Machine-learning estimates, not calculations

magnesium oxide, strontium on the magnesium site complexed with carbon on the magnesium site
functional: ML-estimated DFT-HSE06
remark: shallow levels aren't counted
trap level E_t − E_v (-/0): 5.43 eV

alpha-quartz SiO2 (P3221), Mg on Si's site next to interstitial Cr
functional: ML-DFT-HSE06
remark: shallow levels aren't counted
trap level E_t − E_v (+/2+): 0.65 eV

aluminum arsenide, magnesium on the aluminum site complexed with carbon on the arsenic site
functional: ML-DFT-HSE06
remark: shallow levels aren't counted
trap level E_t − E_v (2-/-): 0.2 eV

hexagonal lanthanum oxide, niobium on the lanthanum site complexed with fluorine on the oxygen site
functional: surrogate DFT-HSE06
remark: shallow levels aren't counted
trap level E_t − E_v (2-/-): 4.99 eV

gallium antimonide, manganese interstitial complexed with zinc on the gallium site
functional: estimated DFT-HSE06
remark: shallow levels aren't counted
trap level E_t − E_v (-/0): 0.73 eV

silicon, lithium interstitial complexed with arsenic on a lattice site
functional: ML-estimated DFT-HSE06
remark: shallow levels aren't counted
trap level E_t − E_v (0/2+): 0.89 eV

zinc-blende Si0.5Ge0.5, niobium on the silicon site complexed with carbon on the silicon site, compositionally ordered alloy
functional: ML-DFT-HSE06
remark: shallow levels aren't counted
trap level E_t − E_v (0/+): 0.4 eV

monoclinic zirconia, zirconium-site vacancy complexed with calcium on the zirconium site
functional: ML-predicted DFT-HSE06
remark: shallow levels aren't counted
trap level E_t − E_v (6-/4-): 2.67 eV

rhombohedral perovskite lanthanum aluminate, carbon on the aluminum site complexed with aluminum on the lanthanum site
functional: surrogate DFT-HSE06
remark: shallow levels aren't counted
trap level E_t − E_v (3-/2-): 5.27 eV

3C-silicon carbide (F-43m), silicon-site vacancy complexed with bismuth on the carbon site
functional: estimated DFT-HSE06
remark: shallow levels aren't counted
trap level E_t − E_v (-/0): 1.71 eV

germanium, cobalt interstitial complexed with arsenic on a lattice site
functional: ML-DFT-HSE06
remark: shallow levels aren't counted
trap level E_t − E_v (0/+): 0.61 eV

ordered Hf0.5Zr0.5O2 (Pc), scandium on the hafnium site complexed with gallium on the hafnium site, compositionally ordered alloy
functional: estimated DFT-HSE06
remark: shallow levels aren't counted
trap level E_t − E_v (4-/2-): 5.41 eV